Machine-learning estimates for materials that may not exist.

| Formula | Space group | Case | Theory | Ionisation energy [eV] |
|---|---|---|---|---|
| orthorhombic Bi₃InS₆ | Cmc2₁ | (010) surface, from the bulk band edges | ML-r2SCAN+rVV10 | 6.41 |
| orthorhombic AgO₇Se₂Ta | Cmcm | (100) surface, from the bulk band edges | ML-r2SCAN+rVV10 | 5.09 |
| rhombohedral calcium metavanadate | R3̄ | (011̄2) surface, from the bulk band edges | ML-r²SCAN | 8.20 |
| trigonal hafnia | P3̄m1 | (011̄2) surface, from the bulk band edges | ML-HSE06 | 7.48 |